Machine-learning estimates:

With ML-r2SCAN+rVV10, we obtain for the (010) surface of Cu3SnGe2Te6 in Pm an E_surf of 0.42 J/m^2.

With ML-r2SCAN, we obtain for a (001)-oriented Ti2Mo2C3 surface in C2/m, monoclinic an E_surf of 2.42 J/m^2.

Calculations on a (02-21)-oriented YSc3 surface in R-3m, rhombohedral with ML-r2SCAN yield an E_surf of 1.19 J/m^2.

With ML-r2SCAN, we obtain for a (01-2)-oriented La3TiCoSnAs6 surface in P1, triclinic an E_surf of 0.81 J/m^2.

Calculations on a (01-12)-oriented Mg2Ti4CN surface in P-3m1, trigonal with ML-r2SCAN yield an E_surf of 1.62 J/m^2.

Calculations on the (111) surface of Zr6Mn4Ga5Mo3W2 in Fm-3m with ML-r2SCAN yield an E_surf of 2.14 J/m^2.

Calculations on a (100)-oriented ordered In0.5Al0.5N surface in Pna21, orthorhombic with ML-r2SCAN+rVV10 yield an E_surf of 2.09 J/m^2.

With ML-PBEsol, we obtain for the (3-2-12) surface of Zr6N7 in R-3 an E_surf of 1.47 J/m^2.

Calculations on a (100)-oriented Pt2AlCr surface in P21/c, monoclinic with ML-PBEsol yield an E_surf of 1.80 J/m^2.

Calculations on the (110) surface of MgHgS2 in Pmc21 with ML-r2SCAN yield an E_surf of 0.38 J/m^2.

With ML-r2SCAN+rVV10, we obtain for a (101)-oriented Li2YScHg4Te8 surface in I-42m, tetragonal an E_surf of 0.36 J/m^2.

With ML-PBEsol, we obtain for a (001)-oriented BaPr4Cu4 surface in Immm, orthorhombic an E_surf of 0.51 J/m^2.

Calculations on a (302)-oriented CaAc2O4 surface in Pnma, orthorhombic with ML-r2SCAN yield an E_surf of 0.76 J/m^2.

Calculations on the (001) surface of CuHgTe2 in I-42d with ML-r2SCAN+rVV10 yield an E_surf of 0.42 J/m^2.

With ML-r2SCAN+rVV10, we obtain for a (010)-oriented AgVP2S6 surface in P2/c, monoclinic an E_surf of 0.26 J/m^2.

Calculations on a (010)-oriented Er2Co2Sb surface in Cmmm, orthorhombic with ML-r2SCAN yield an E_surf of 1.04 J/m^2.

With ML-r2SCAN+rVV10, we obtain for a (0001)-oriented Ca5SnSe6 surface in P-3m1, trigonal an E_surf of 0.57 J/m^2.

With ML-r2SCAN, we obtain for the (011) surface of Ba6LaAl6AgTe17 in P-1 an E_surf of 0.31 J/m^2.

With ML-r2SCAN, we obtain for the (001) surface of La4CoPtRhN4 in P4/mmm an E_surf of 1.10 J/m^2.

Calculations on the (10-2) surface of SnSiSe3 in P21/c with ML-r2SCAN+rVV10 yield an E_surf of 0.22 J/m^2.

With ML-r2SCAN, we obtain for a (112)-oriented Fe3Pd12Pt surface in P4/mmm, tetragonal an E_surf of 1.69 J/m^2.

Calculations on a (101)-oriented Ba3Sr2Pt surface in Pmmn, orthorhombic with ML-r2SCAN yield an E_surf of 0.32 J/m^2.

Calculations on the (001) surface of UO2(SO3) in C2/c with ML-r2SCAN+D4 yield an E_surf of 0.53 J/m^2.

With ML-r2SCAN, we obtain for the (111) surface of Sc2PdAl3 in Pmm2 an E_surf of 1.44 J/m^2.